| Compound | Symmetry | Method | Maximum plasma frequency [eV] |
|---|---|---|---|
| B4 Ge11 Sc3 | Cmmm | ML-r2SCAN meta-GGA | 4.3 |
| Cs3As2 | C2/c | ML-r²SCAN+rVV10 | 1.0 |